At the ML-r2SCAN level, melt-quenched amorphous In–Sb–S (22 at.% In, 36 at.% Sb and 42 at.% S) (remark: a learned potential made the glass) shows a static relative permittivity of 31.